We used a machine-learned model to estimate what the named method would give for every value below; these are not calculations or measurements. Some random noise has been added.

When S_N-Cl_N in wurtzite GaN (P6_3mc) is treated with ML-estimated HSE, the binding energy (positive if they attract) (between neutral defects) is about 0.4 eV.
This section concerns the N-Ni pair (N_i–Ni_Ga) in zinc-blende gallium antimonide (F-43m, #216), whose binding energy (positive if they attract) (between neutral defects) in ML-estimated HSE is about 0.9 eV.
ML-estimated HSE | interstitial Nb next to interstitial Ru in rhombohedral LaAlO3 (R-3c) | binding energy E_b (neutral defects, isolated defects minus complex) | about 1.2 eV
Based on ML-estimated HSE, the pairing energy (neutral pair from neutral constituents, positive means attraction) for Te replacing O neighboring Co in an interstitial position in sinoite (disilicon dinitride oxide) is estimated at 0.3 eV.
For copper in an interstitial position next to substitutional titanium on the silicon site (Cuᵢ–Ti_Si) in hafnon (hafnium orthosilicate), the ML-estimated HSE pair binding energy (energy released on pairing) for neutral defects is 1.2 eV.
Turning to a pair made of vanadium on the zirconium site and an oxygen vacancy defect in baddeleyite (ZrO2), the ML-estimated HSE binding energy Eb (neutral defects, energy cost of separating the pair) amounts to 0.4 eV.
The ML-estimated HSE data give the binding energy (positive if they attract) (between neutral defects) for the Au(i)-Ni(i) complex in molybdenite (MoS2) (P6_3/mmc) as 0.90 eV.
Next is the (Pd$_{N}$–Hf$_{N}$) defect complex in sinoite (disilicon dinitride oxide), where ML-estimated HSE puts the E$_{bind}$ (positive = bound) for neutral pair from neutral constituents at 0.8 eV.
System: F on O's site next to Se on O's site in alpha-quartz GeO2 (P3121); functional: ML-estimated HSE; pairing energy (isolated defects minus complex) for neutral defects: -0.3 eV.
In this work, the pair binding energy (neutral defects, energy released on pairing) for the Mo interstitial adjacent to a Zn substitutional (Mo_i–Zn_C) in C (Fd-3m) at the ML-estimated HSE level is 5.4 eV.
The binding energy (positive if they attract) (between neutral defects) obtained with ML-estimated HSE for B on Zn's site next to Y on Zn's site in wurtzite ZnO (P63mc) is 0.92 eV.
Q: What is the ML-estimated HSE binding energy (positive if they attract) (between neutral defects) for interstitial Mo next to interstitial O in 3C-SiC (F-43m)? A: about 1.9 eV.
We consider the complex formed by a Li interstitial and a Zn interstitial in alpha-aluminium oxide (R-3c, no. 167), for which the ML-estimated HSE binding energy (positive if they attract) (between neutral defects) is about -0.2 eV.
Modelling a nearest-neighbor C_S–Hf_Zn pair in zinc blende ZnS with ML-estimated HSE, one finds that the binding energy Eb (neutral pair from neutral constituents, positive if bound) is about 4.9 eV.
